Surrogate-model predictions

surrogate HSE06 gives the nearest-neighbour configuration of one Fe atom in an interstitial position and the Al-on-Si substitution in α-quartz SiO2 a binding energy (positive if they attract) (Al_Si(-1) + Fe_i(+1) → Al_Si–Fe_i(0)) of 1.38 eV.
ML-estimated HSE06 predicts that Sn on Ga's site next to interstitial vanadium (V, which isn't a vacancy) in beta-Ga2O3 [C2/m] has a binding energy (positive if they attract) (Fermi level at mid-gap) of -0.83 eV.
surrogate r²SCAN predicts that diffusion of interstitial vanadium in 3C-SiC (2+ charge state) has a migration barrier of 2.78 eV.
surrogate HSE06 predicts that the nearest-neighbour configuration of Nb at a site normally held by Y and a single Ag atom replacing Y in bixbyite Y2O3 (remark: shallow levels aren't counted) has a position of the +2/+1 level above the VBM of 0.77 eV.
estimated HSE06 predicts that Cr_i in charge state +2 in tetragonal ZrO2 has a hopping barrier for long-range diffusion of 2.26 eV.
ML-predicted HSE06 predicts that the Ag_B substitutional defect paired with one Nb atom in place of a host B atom at nearest-neighbour distance in cubic BN has a pair binding energy (Ag_B(0) + Nb_B(+2) → Ag_B–Nb_B(+2)) of 1.06 eV.
ML-HSE06 gives Fe on Hf's site next to interstitial Fe in monoclinic HfO2 (remark: shallow levels aren't counted) a ε(-1/-2) above the valence band maximum of 4.35 eV.
surrogate HSE06 predicts that I on O's site next to Sn on La's site in hexagonal La2O3 [P-3m1] has a binding energy with pair and constituents neutral of 2.87 eV.
ML-estimated HSE06 predicts that interstitial H diffusion in SnO [P4/nmm] (tetragonal, charge -1) has an energy barrier for diffusion (excluding formation) of 0.53 eV.
surrogate HSE06 predicts that a complex of Ga in place of one O atom and a Ge atom occupying a Zn site in wurtzite ZnO (remark: shallow levels aren't counted) has a location of ε(+5/+3) above the valence band edge of 0.22 eV.
ML-estimated HSE06 gives Ti on the Mo sublattice directly beside a single Fe atom replacing Mo in 2H-MoS2 [P63/mmc] a defect-pair binding energy for Fe_Mo(0) + Ti_Mo(0) → Fe_Mo–Ti_Mo(0) of -0.02 eV.
surrogate HSE06 predicts that the Li-on-Ga substitution immediately neighbouring interstitial C in zinc-blende GaAs [F-43m] (remark: shallow levels aren't counted) has a transition level above valence band (-1/-2) of 0.94 eV.
surrogate r2SCAN predicts that Ge_Sn–V_Sn pair in charge state -4 in rutile SnO2 has a migration barrier of 2.47 eV.
ML-predicted HSE06 predicts that a N vacancy paired with a Cr atom at an interstitial site in wurtzite AlN [P63mc] (remark: shallow levels aren't counted) has a transition level below conduction band (-1/-2) of 0.16 eV.
ML-estimated HSE06 predicts that the N_O substitutional defect adjacent to Te substituting for O in α-Al2O3 has a pair binding energy for a Fermi level at the valence band's top of -0.89 eV.
ML-predicted r2SCAN gives C_int with charge -2 in SiGe (ordered zinc-blende) a migration barrier of 0.77 eV.
ML-estimated HSE06 gives a complex of Zn replacing a Si atom and a N atom at an interstitial site in silicon a charge-neutral pair binding energy of 1.73 eV.
surrogate HSE06 predicts that an empty P lattice site as a nearest neighbour of B at a site normally held by In in ZB InP has a binding energy (positive if they attract) (Fermi level at mid-gap) of 0.3 eV.
estimated HSE06 gives F on O's site next to interstitial Hf in Hf0.5Zr0.5O2 in hafnia's polar orthorhombic form, with Hf and Zr in alternate (001) planes an energy released by the reaction F_O(+1) + Hf_i(+3) → F_O–Hf_i(+4) of -0.46 eV.
ML-predicted HSE06 gives a Cd atom occupying a Si site paired with Y substituting for Hf in hafnon, HfSiO4 a fixed-charge binding energy for Cd_Si(+1) + Y_Hf(-1) → Cd_Si–Y_Hf(0) of 0.5 eV.
ML-HSE06 predicts that a Si_W substitution beside N replacing a Se atom in 2H-WSe2 has a binding energy at E_F = the conduction band's bottom of -0.86 eV.
estimated HSE06 gives a complex of P substituting for N and substitutional Sc on the Si site at nearest-neighbour separation in β-Si3N4 (remark: shallow levels aren't counted) a transition level above valence band (+4/+3) of 0.21 eV.
ML-HSE06 predicts that Ga substituting for N adjacent to a single Cr interstitial in α-GaN (remark: shallow levels aren't counted) has a +4/+3 thermodynamic level (from VBM) of 0.25 eV.
estimated HSE06 predicts that a complex of S in place of one O atom and an extra, interstitial O atom in quartz-type GeO2 has a Fermi-level-dependent binding energy at the conduction band's bottom of 0.9 eV.